At the ML-r²SCAN+rVV10 with HSE06 band edges level, Ta(100)/ZnSiN$_2$(010) (remark: this method failed a lab check) shows an electron injection barrier of 2.02 eV.
According to ML-r²SCAN+rVV10 with HSE06 band edges, Al(100)/monoclinic ZrO$_2$(110) (remark: this method failed a lab check) has an electron injection barrier of 0.93 eV.
According to ML-r²SCAN+rVV10 with HSE06 band edges, Mo(110)/NaH(100) (remark: this method failed a lab check) has an electron injection barrier of 1.03 eV.
According to ML-r²SCAN+rVV10 with HSE06 band edges, HfC(100)/Li$_3$Sb(110), coincidence cell 2 (remark: this method failed a lab check) has an electron injection barrier of 0.72 eV.
At the ML-r²SCAN+rVV10 with HSE06 band edges level, Al(110)/Dy$_2$O$_2$Te(103) (remark: this method failed a lab check; 4f levels left out) shows an electron injection barrier of 0.27 eV.
At the ML-r²SCAN+rVV10 with HSE06 band edges level, HfRu(110)/BAs(110) (remark: this method failed a lab check) shows an electron injection barrier of 1.18 eV.
According to ML-r²SCAN+rVV10 with HSE06 band edges, Ag(111)/GaP(110) (remark: this method failed a lab check) has an electron injection barrier of 1.33 eV.
At the ML-r²SCAN+rVV10 with HSE06 band edges level, Ni$_3$Sn$_4$(100)/CdTe(110) (remark: this method failed a lab check) shows an electron injection barrier of 0.37 eV.
At the ML-r²SCAN+rVV10 with HSE06 band edges level, TiRu(100)/Ba$_3$TiS$_5$(001) (remark: this method failed a lab check) shows an electron injection barrier of 0.44 eV.
According to ML-r²SCAN+rVV10 with HSE06 band edges, monoclinic MoO$_2$(10$\bar{1}$)/hexagonal AlAs(0001)A (remark: this method failed a lab check) has an electron injection barrier of 1.52 eV.
At the ML-r²SCAN+rVV10 with HSE06 band edges level, Al(110)/SrTiO$_3$(100) (remark: this method failed a lab check) shows an electron injection barrier of 0.20 eV.
According to ML-r²SCAN+rVV10 with HSE06 band edges, I4/mmm TiAl3(112) on P21/m HfS3(001) (remark: this method failed a lab check) has an electron injection barrier of 0.21 eV.